CuSi2BAs4 (#121), Cu-on-Si antisite defect (CuSi)
functional: ML-DFT-HSE06
remark: further charges may be stable
donor level (+1/0) above E_v: 0.0 eV

Sr3In2As4 (Pnnm), interstitial As
functional: ML-DFT-HSE06
remark: further charges may be stable
donor level (+1/0) above E_v: 0.4 eV

BaAl4O7 (#15), Si dopant on an Al site (SiAl)
functional: ML-DFT-HSE06
remark: further charges may be stable
donor level (+1/0) above E_v: 5.4 eV

Ca3MgCd8Te4O24 (#164), Te-on-Mg antisite defect (TeMg)
functional: ML-DD-RSH-CAM
remark: further charges may be stable
donor level (+1/0) above E_v: 4.4 eV

LuZnHfN3 (#160), N-site vacancy (VN)
functional: ML-DFT-HSE06
remark: further charges may be stable
donor level (+1/0) above E_v: 2.6 eV

orthorhombic Gd2TiO5, O self-interstitial (O_i)
functional: ML-r2SCAN with HSE06 band edges
remark: further charges may be stable
donor level (+1/0) above E_v: 0.9 eV

Tl3POS3 (P63), interstitial H
functional: ML-DD-RSH-CAM
remark: further charges may be stable
donor level (+1/0) above E_v: 2.0 eV

GaSbSe (Pm), Sb vacancy
functional: ML-DFT-HSE06
remark: further charges may be stable
donor level (+1/0) above E_v: 0.2 eV